* CuRuI6 [Pc]: ML-HSE estimated smallest direct gap 0.85 eV
* Li6Nb5WOF35 [#1]: ML-r²SCAN+rVV10 estimated smallest direct gap 4.26 eV
* Mo2AgNiO5 [#14]: ML-r²SCAN+U estimated smallest direct gap 0.93 eV
* La2Sn3O9 [#2]: ML-HSE estimated smallest direct gap 4.08 eV